Estimates for ideal, clean interfaces

estimated r²SCAN+rVV10 gives scheelite CaWO<sub>4</sub> (112)/ε-GaSe (0001) an ideal work of separation of 0.25 J m-2. estimated r²SCAN+rVV10 gives cubic TbHg (100)/ZrSi2-type HfGe<sub>2</sub> (010) an ideal work of separation of 3.12 J m-2.